(ZrO2)0.85(TiO2)0.15 glass by ML-r2SCAN+rVV10 (remark: a learned potential made the glass) -> formation energy E_f -3.62 eV/atom
yttrium palladium antimonide (YPdSb) (space group No. 216), oxygen substituting for antimony, in the growth that favours it most by ML-r2SCAN with HSE06 band edges (remark: further charges may be stable) -> formation energy with the Fermi level at midgap 4.14 eV
K0.5Na0.5Nb0.5Sb0.5O3/NaNbO3 on Sr0.5Pb0.5SnO3(001) by an ML model of a dielectric-dependent hybrid+SOC (remark: this method failed a lab check) -> conduction band offset ΔEc (positive if lower in the first layer) -0.82 eV
cubic Laves phase YRh2(111)/hexagonal WSe2(0001) junction by ML-r2SCAN+rVV10 (remark: this method failed a lab check) -> work per unit area to separate the interface into two free surfaces 1.27 J m-2
lithium tantalum oxide (LiTaO2) (space group No. 194), carbon substituting for oxygen by ML-r2SCAN with HSE06 band edges (remark: further charges may be stable) -> transition level ε(0/-) measured from the VBM 0.67 eV
Li3Sc3NbCu3Se2S8 (space group No. 35), antisite niobium on the copper sublattice by ML-r2SCAN+rVV10 with HSE06 band edges (remark: further charges may be stable) -> transition level ε(0/-) measured from the VBM 1.75 eV
Ag31Ge31Si38 glass (at.%) by ML-r2SCAN+rVV10 (remark: a learned potential made the glass) -> formation energy E_f 0.30 eV/atom
Li3NiFe4O8 (space group P1) by ML-r2SCAN and HSE06 -> electronic contribution to the dielectric constant 5.26
monolayer HfSe2 on IrTe2 by ML-r2SCAN+rVV10 -> work of adhesion W_adh for rigid separation 0.28 J m-2
Ag2BaAs2O7(100) surface (space group No. 136), from the bulk band edges by ML-HSE06 hybrid DFT -> valence band maximum below the vacuum level 7.20 eV
Ra2SrO3 (space group P-3m1), (10-13) surface by ML-r2SCAN meta-GGA -> valence band maximum below the vacuum level 3.09 eV
IrRhO2F2 (space group I4mm) by ML-r2SCAN meta-GGA -> E_form -1.12 eV/atom